RbGd3Sb6Te6 [P4/nmm] by ML-r2SCAN → energy of formation -0.92 eV/atom
V<sub>14</sub>NbIn [Cmmm] by ML-r2SCAN → energy of formation 0.03 eV/atom